Predictions of a model fitted to DFT for possibly hypothetical materials

With ML-r2SCAN+U, we obtain for NdOF [P2/c] (remark: 4f levels left out) a predicted change in band gap per unit volumetric strain of -1.6 eV.
With ML-r2SCAN meta-GGA, we obtain for Li3Ti4NbO12 [R3] a predicted change in band gap per unit volumetric strain of -0.7 eV.
Calculations on C20H14SSe [P-1] with ML-r2SCAN+rVV10 yield a predicted change in band gap per unit volumetric strain of 1.0 eV.
Calculations on BaAg(SeO3)2 [C2/c] with ML-r2SCAN meta-GGA yield a predicted change in band gap per unit volumetric strain of -0.1 eV.
With ML-r2SCAN+rVV10, we obtain for La8Br7IO9S [P3] a predicted change in band gap per unit volumetric strain of -0.3 eV.
Calculations on Fr5Nb2S4Cl9 [Immm] with ML-r2SCAN+rVV10 yield a predicted change in band gap per unit volumetric strain of 0.9 eV.
With ML-r2SCAN meta-GGA, we obtain for Rb2Ni3O4 [Fddd] a predicted change in band gap per unit volumetric strain of -0.9 eV.
With ML-r2SCAN meta-GGA, we obtain for Zn4Ag2Bi2TeSe7 [P21/c] a predicted change in band gap per unit volumetric strain of 0.0 eV.
Calculations on Tl3Au3Cl8 [C2/c] with ML-r2SCAN+rVV10 yield a predicted change in band gap per unit volumetric strain of 2.9 eV.
With ML-r2SCAN meta-GGA, we obtain for SrPd(SeO3)2 [C2/c] a predicted change in band gap per unit volumetric strain of 0.1 eV.
Calculations on Sc3Ni2AsO8 [R-3m] with ML-r2SCAN+U yield a predicted change in band gap per unit volumetric strain of 0.9 eV.
Calculations on La4CuAl3O12 [Im-3m] with ML-r2SCAN meta-GGA yield a predicted change in band gap per unit volumetric strain of -2.3 eV.